{"formula": "CdGe3As4S8", "sg": "Pm", "case": "at 300 K", "xc": "ML-r²SCAN+rVV10", "c-axis lattice thermal conductivity [W m-1 K-1]": 0.64}
{"formula": "Pt3Zn4", "sg": "R-3m", "xc": "ML-r2SCAN", "Poisson's ratio": 0.394}
{"formula": "Ba₃ScGa₂O₈", "sg": "C2/m, No. 12", "xc": "ML-r2SCAN", "net spin moment [μB per atom]": 0.069}
{"formula": "Na₂LiH₃", "sg": "Cmcm, No. 63", "xc": "ML-r²SCAN+rVV10", "estimated smallest valence-to-conduction band separation at the same k-point [eV]": 4.30}
{"formula": "CaYCuS₃", "sg": "P2₁/m, No. 11", "case": "(001) surface plane", "xc": "ML-r²SCAN+rVV10", "isotropic part of the surface stress tensor (positive for tension) [N/m]": -0.04}
{"formula": "Rb₂SiS₃", "sg": "C2/m, No. 12", "case": "(111̄) surface plane", "xc": "ML-r²SCAN+rVV10", "estimated E_g(surface) [eV]": 3.18}
{"formula": "SrMg₅Cu₆", "sg": "Cmmm, No. 65", "xc": "ML-r2SCAN", "real permittivity ε′ at 633 nm": -19.0}
{"formula": "K2Mo4O13", "sg": "P-1", "case": "(001) surface, from the bulk band edges", "xc": "ML-HSE06", "CBM depth below vacuum [eV]": 3.77}
{"formula": "AuSbO₃", "sg": "C2/m, No. 12", "xc": "ML-r²SCAN+rVV10", "cell volume per atom [Å3/atom]": 14.7}
{"formula": "Hf₂AuAl₆", "sg": "C2/m, No. 12", "xc": "ML-r2SCAN", "(ρλ)_max (worst transport axis) [×10⁻¹⁶ Ω m²]": 29.8}
{"formula": "K₂LaNpO₆", "sg": "P2₁/c, No. 14", "xc": "ML-r2SCAN", "estimated fundamental gap including spin–orbit effects [eV]": 1.01}
{"formula": "Tl₂YN₃", "sg": "P1̄, No. 2", "xc": "ML-HSEsol", "estimated fundamental gap including spin–orbit effects [eV]": 0.89}